# Learned estimates of DFT results

Formula & Theory & Interface energy per unit area [J/m^2] \\
\hline
La3In on Ga2AsP(001) & ML-r2SCAN & -2.32 \\